Formula  Space group  Functional  Formation energy [eV/atom]
Ag1 F16 Fe1 Hg2 Na4  P-1  ML-r²SCAN  -2.08
Cs1 Te2 Y1  P1  ML-r²SCAN+rVV10  -1.61
C1 Lu1 Ni1  Cm  ML-GGA-PBEsol  -0.43
Al1 Co6 Ni3 Pt9 Zn6  Cmmm  ML-r²SCAN  -0.34
lithium selenide  P2_1/c  ML-r²SCAN  -1.37
RbDyCdSe3  Cmcm  ML-r²SCAN+rVV10  -1.59
ordered LaI0.5Cl2.5  Pm  ML-r²SCAN+rVV10  -2.67
Ag3 Bi8 Ca4  P-4m2  ML-r²SCAN+rVV10  -0.43
Au5 Cu4 Mg1  P4/mmm  ML-r²SCAN  -0.16
Ca16Ga3Bi3Rh2  P4/mmm  ML-r²SCAN  -0.61
Nd2GaTe  Cmcm  ML-r²SCAN+D4  -1.23
CaAu2In2  P21/m  ML-r²SCAN  -0.59